## ML Bi₂Se₃/Tl (0001) interface
ML-r2SCAN+rVV10 with HSE06 band edges results
remark: this method failed a lab check
n-SBH: -0.89 eV

## ZnO/In₀.₂₅Ga₀.₇₅N heterostructure, (10−10) orientation, at the in-plane lattice constant of GaN
ML-HSE06 + SOC results
remark: this method failed a lab check
conduction band discontinuity ΔE_c (positive if higher in In₀.₂₅Ga₀.₇₅N): -0.26 eV

## Br₄₂Cl₃Co₇FeTc₇ (space group C2/m)
ML-r2SCAN+U+rVV10 results
effective mass of electrons: 14.1 m_0

## HVN (space group Pmn21), (111) surface
ML-DFT-r2SCAN results
surface formation energy: 1.23 J/m²

## glassy aluminum yttrium oxynitride (Al₀.₉₅Y₀.₀₅O₁.₀₅₄N₀.₂₉₇)
ML-DFT-r2SCAN results
remark: a learned potential made the glass
estimated energy gap including band tails: 3.21 eV

## Ag₃FrS₂ (space group P-3m1), at 300 K
ML-r2SCAN+rVV10 results
lattice thermal conductivity without isotope scattering: 0.71 W m⁻¹ K⁻¹

## Al2CdWSeS5 (space group C2)
ML-DFT-r2SCAN results
remark: without LO-TO splitting
ω_max(Γ): 485 1/cm

## CdGeN2 (space group Pna21), Sb on Ge's site
ML-DFT-HSE06 results
remark: further charges may be stable
(+1/0) donor level above the valence band: 2.22 eV

## glassy Zr₀.₄₈S₀.₃Se₀.₁₂As₀.₁
ML-DFT-r2SCAN results
remark: a learned potential made the glass
static k value: 20.4

## β-Al0.25Ga1.75O3/β-Ga2O3 on β-AlGaO3(010)
an ML model of a dielectric-dependent hybrid + SOC results
remark: this method failed a lab check
valence band discontinuity ΔE_v (positive if higher in β-Al₀.₂₅Ga₁.₇₅O₃): 0.04 eV

## ML PtSe₂/In (101) interface
ML-r2SCAN+rVV10 results
unrelaxed work of adhesion: 0.56 J/m²

## PdRhSb (space group P4/nmm), Rh_Pd + Pd_Rh antisite pair, charge: 0
ML-DFT-r2SCAN results
formation energy of a pair of neighbouring anti-site defects: 0.88 eV

## SrSc2Al8C8 (space group P2/m), (001) surface
ML-DFT-r2SCAN results
surface formation energy: 1.07 J/m²

## Ga₂Ge₂Te (112) (space group I4₁/amd)
ML-RPBE results
N adsorption energy (RPBE): 0.91 eV

## CaZr₀.₇₅Hf₀.₂₅O₃/BaHf₀.₇₅Sn₀.₂₅O₃ heterostructure, (001) orientation, at the in-plane lattice constant of Sr₀.₅Pb₀.₅Hf₀.₅Sn₀.₅O₃
an ML model of a dielectric-dependent hybrid + SOC results
remark: this method failed a lab check
conduction band discontinuity ΔE_c (positive if higher in BaHf₀.₇₅Sn₀.₂₅O₃): -0.02 eV

## K₄MgP₁₄ (101) (space group P1)
ML-r2SCAN+rVV10 results
surface formation energy: 0.28 J/m²

## barium disulfide (space group I4/mcm), point defect Va_{S}
ML-DD-RSH-CAM results
remark: further charges may be stable
(0/-1) acceptor level above the valence band: 2.62 eV

## magnesium selenide (space group Fm-3m), point defect Y_{Mg}
ML-r2SCAN+rVV10 with HSE06 band edges results
remark: further charges may be stable
(+1/0) donor level above the valence band: 2.60 eV

## ML WSSe (S side down)/In (001) interface
ML-r2SCAN+rVV10 results
unrelaxed work of adhesion: 0.39 J/m²

## CoGe₂La₂ (space group C2/m), La_Ge + Ge_La antisite pair, charge: 0
ML-DFT-r2SCAN results
formation energy of a pair of neighbouring anti-site defects: 3.34 eV

## Mg6Zn5Ga (space group Cmmm)
ML-DFT-r2SCAN results
formation energy per atom: -0.07 eV atom⁻¹

## LaCuS2 (space group P21/c), Ge on Cu's site, in the growth that favours it most
ML-r2SCAN with HSE06 band edges results
remark: further charges may be stable
defect formation energy at mid-gap: 1.39 eV

## Sb₆Sn₅ (space group R-3m)
ML-DFT-HSE06 results
estimated band-gap energy: 0.00 eV

## GeHf₂O₈Si (space group I-4)
ML-DFT-r2SCAN results
static dielectric constant κ: 15.4

## C₄MoNb₂Sc (space group P-4m2)
ML-DFT-r2SCAN results
B_0: 280 GPa

## Si5Bi3Sb5As2O30 (space group P-1)
ML-DFT-HSE06 results
electronic contribution to the dielectric constant: 3.64

## Ba₃Ca₅H₂₈Y₄ (space group Pc)
ML-GW (G0W0 from r2SCAN) results
estimated band-gap energy: 4.12 eV

## Al₃Fe₄Pd₂Sr₃ (space group P1)
ML-DFT-r2SCAN results
B_0: 60 GPa

## W(110) on In2O3(01−12) (corundum structure)
ML-r2SCAN+rVV10 results
remark: this method failed a lab check
work of separation (WoS): 2.94 J/m²

## interface between a-Al₀.₇Ca₀.₃O₁.₃₅ and ML MoS₂
ML-r2SCAN with hybrid band edges results
remark: a learned potential made the glass; this method failed a lab check
electron injection barrier: 3.03 eV

## amorphous Si0.9N0.1O2.05 on Ge
ML-r2SCAN with hybrid band edges results
remark: a learned potential made the glass; this method failed a lab check
electron injection barrier: 4.30 eV

## BiOBr (001) (P4/nmm) on top of SnWO₄ (010) (Pnna)
ML-r2SCAN+rVV10 with HSE06 band edges results
valence band discontinuity ΔE_v (positive if higher in BiOBr): -2.38 eV